Estimated by a model fitted to DFT

[estimated HSE06] CuAu-I ordered In0.5Ga0.5As, complex formed by Co at an interstitial site and Cr at an interstitial site, an ordered alloy (remark: shallow levels aren't counted): (+2/+1) level relative to the valence band maximum = 0.49 eV
[ML-predicted HSE06] 4H-SiC, complex formed by Nb replacing C and Ti replacing Si (remark: shallow levels aren't counted): (+2/+1) level relative to the valence band maximum = 0.39 eV
[ML-estimated HSE06] diamond cubic Si [Fd-3m], interstitial N next to interstitial vanadium (V, which isn't a vacancy) (remark: shallow levels aren't counted): (+1/0) level relative to the valence band maximum = 0.7 eV
[ML-predicted HSE06] zircon-type HfSiO4, complex formed by Al replacing Hf and F replacing O (remark: shallow levels aren't counted): (0/−2) level relative to the valence band maximum = 6.06 eV